# A fitted model's guesses (not calculations)

Compound & Symmetry & Case & Functional & Remark & Result \\
\hline
(01-3)-oriented AlV$_3$S$_6$ surface & P-1 & - & ML-RPBE & - & adsorption energy of H by RPBE 0.10 eV \\
In$_{0.125}$Al$_{0.375}$Ga$_{0.5}$As/In$_{0.9375}$Ga$_{0.0625}$As$_{0.8125}$Sb$_{0.1875}$ heterojunction, (001) orientation, at the in-plane lattice constant of GaSb & - & - & ML-HSE06 with spin–orbit coupling & this method failed a lab check & electron barrier from the first layer into the second -0.47 eV \\
Sr3Hf9Sn4O28 & P-1 & - & ML-r²SCAN & - & energy of formation -3.22 eV/atom \\
VFeO$_2$F$_3$ & Cc & - & ML-r2SCAN+U & - & estimated band gap 1.19 eV \\
CaLaFeWO$_6$ & P1 & T = 300 K & ML-r2SCAN+U & - & isotopically pure lattice thermal conductivity 3.08 W/(m K) \\
SnGa & I4mm & - & ML-r²SCAN & - & plasma energy in r2SCAN 9.12 eV \\
Sr5Si3 on 3C-SiC(001) & - & - & ML-r2SCAN with HSE06 band edges & this method failed a lab check & electron barrier 0.47 eV \\
Ca2ZnH3Cl3O3 & P-1 & - & ML-r2SCAN+rVV10 & - & mean electron mass 0.47 m_e \\
LaSc$_{0.25}$In$_{0.75}$O$_3$/BaZrO$_3$ heterojunction, (001) orientation, at the in-plane lattice constant of SrTiO$_3$ & - & - & an ML model of a dielectric-dependent hybrid with spin–orbit coupling & this method failed a lab check & hole barrier from the first layer into the second 0.55 eV \\
ZnZrN$_2$ & P3m1 & nitrogen-site vacancy (V$_\text{N}$) & ML-DD-RSH-CAM & further charges may be stable & transition level above valence band (0/-1) 2.99 eV \\
CoCr$_2$O$_4$(100)/FeAs$_2$(101) heterojunction, fit 2 & - & - & ML-r2SCAN+rVV10 with HSE06 band edges & - & valence offset (film less substrate) -1.20 eV \\
Sc$_3$ZnTe & C2/m & - & ML-r²SCAN & - & energy of formation -0.67 eV/atom \\
Bi$_5$NCl$_8$ & C2/m & - & ML-r²SCAN & - & estimated band gap 1.25 eV \\
SbAsTe3 & Ama2 & - & ML-r2SCAN+rVV10 & without LO-TO splitting & top optical phonon 188 cm-1 \\
ZrTi$_2$CuN & P4/mmm & - & ML-r²SCAN & - & mean linear thermal expansion at 300 K 6.9 ppm/K \\
CrSi$_2$(10-10) with a ThTe(100) overlayer & - & - & ML-r2SCAN+rVV10 with HSE06 band edges & this method failed a lab check & electron barrier 1.04 eV \\